Estimated by a model fitted to DFT

Be on Hf's site next to a vacancy of Hf in HfO2 in Pca21 was studied in surrogate hybrid DFT (HSE06), where its binding energy (positive if they attract) (Be_Hf(0) + v_Hf(0) → Be_Hf–v_Hf(0)) equals 1.84 eV. Interstitial Fe next to interstitial Fe in diamond cubic Si in Fd-3m was studied in ML-hybrid DFT (HSE06), where its binding energy (positive if they attract) (Fermi level at mid-gap) equals 0.18 eV. Within surrogate hybrid DFT (HSE06), the Ga–Y complex (Ga_i–Y_Ga) in wurtzite GaN is found to have a binding energy (positive if they attract) (between neutral defects) of 0.36 eV. The Cl–Cl complex (ClSi–ClC) in 4H-SiC in P6_3mc, hexagonal was studied in surrogate hybrid DFT (HSE06), where its binding energy (positive if they attract) (Cl_C(+1) + Cl_Si(0) → Cl_C–Cl_Si(+1)) equals 3.71 eV. The Si–La complex (SiGa–LaGa) in β-Ga2O3 was studied in surrogate hybrid DFT (HSE06), where its binding energy (positive if they attract) (La_Ga(0) + Si_Ga(+1) → La_Ga–Si_Ga(+1)) equals 0.16 eV. The Cu–Al complex (Cu_i–Al_Zr) in monoclinic ZrO2 in P2_1/c, monoclinic was studied in ML-hybrid DFT (HSE06), where its binding energy (positive if they attract) (Al_Zr(-1) + Cu_i(+2) → Al_Zr–Cu_i(+1)) equals 1.39 eV. The Sr–As complex (SrHf–AsO) in HfZrO4 (hafnium zirconium oxide) in Pc, monoclinic (atomically ordered alloy) was studied in estimated hybrid DFT (HSE06), where its binding energy (positive if they attract) (As_O(+3) + Sr_Hf(-2) → As_O–Sr_Hf(+1)) equals 1.65 eV.